To the reader: each result here is what a machine-learned model estimates the named functional would give, not a calculation or measurement. Some random noise has been added.

Our estimated r2SCAN+rVV10 estimate of the relaxed separation work (lower of the values for leaving the impurity on the film or on the substrate) for a film of TiN(001) on OsO2(110) (rutile structure) with B at a dose of 1.0e15 cm^-2 at the interface (remark: this method has passed no lab check, and failed one on pairs that react) is about 2.27 J/m2.
The estimated HSE06 number for the neutral-pair binding energy (positive when the pair is more stable than its separate neutral parts) of the nearest-neighbour configuration of a single Al adatom and B at a site normally held by Te in monolayer MoTe2 is 1.7 eV.
Within estimated r2SCAN, the interface segregation energy (lowest-energy interface site minus semiconductor bulk site) for the Ti2Cu3/Ge(001) interface with a single Ni interstitial (remark: an idealized interface) comes to -1.75 eV.
For a system consisting of Mn at an interstitial site with Ta substituting for Ga as its nearest neighbour in wurtzite GaN (remark: all defects neutral), the estimated HSE06 binding energy is 1.2 eV.
Here the interfacial dopant segregation energy for an extra Pd atom between lattice sites at the interface of ScPd on Ge(001) (remark: an idealized interface) is given by estimated r2SCAN as -1.7 eV.
Evaluating the separation energy per unit area (after relaxation, impurity kept on the side that minimizes the energy) for TaSi2(0001) (C40 structure) covered first with S at a dose of 8.1e14 cm^-2 and then with Ag(001) (remark: not checked against measurements) with estimated r2SCAN gives 0.8 J/m².
Estimated HSE06 | an interstitial Fe atom with interstitial Fe as its nearest neighbour in bulk hexagonal BN | pairing energy (isolated neutral defects minus neutral pair, positive if bound) | about 1.9 eV
The predicted binding energy (drop in energy from two distant neutral defects to one neutral pair) for a pair of adjacent defects in fluorite CaF2 comprising a single C atom replacing F and Sr substituting for Ca, using estimated HSE06, is -0.10 eV.
Evaluating the incremental interstitial binding energy for one H atom in an interstitial position bound to a single BiV defect in Si (Fd-3m) (remark: all defects neutral) with estimated HSE06 gives 2.0 eV.
For the vacancy-dopant cluster Te3V in silicon after capturing a single Ru interstitial, the interstitial detachment energy (cost of moving the added interstitial far from the cluster, all species neutral) expected from estimated HSE06 is 1.0 eV.
The short answer is that the estimated HSE06 neutral binding energy (referenced to the two isolated neutral defects, positive if pairing is favoured) for the Ti_Si substitutional defect as a nearest neighbour of a single Fe interstitial in silicon is 1.31 eV.
